Values estimated by a neural network for materials that may not exist:

In2WPdN [#123] | ML-r²SCAN | lowest plasmon: 12.8 eV